formula	functional	remark	density [g/cm³]
amorphous Sn52Ga21In15Zn12 oxide	ML-r2SCAN+rVV10	a learned potential made the glass	6.35